Values estimated by a neural network (not calculations)

With ML-r2SCAN+rVV10, we obtain for Ba2ScAlSe5 in Cmc21 a band gap pressure coefficient of -49 meV/GPa. Calculations on HfGa2 in Cmmm with ML-r2SCAN yield an ε$_{2}$^inter(3 eV) of 21. With ML-r2SCAN with HSE06 band edges, we obtain for Mo$_{2}$S$_{3}$ in contact with AlAs(110) (remark: this method failed a lab check) a p-type Schottky barrier of 1.0 eV. Calculations on dibarium germanate (Ba$_{2}$GeO$_{4}$) in P3m1 with ML-HSE06 yield an estimated min. direct gap (incl. SOC) of 5.5 eV.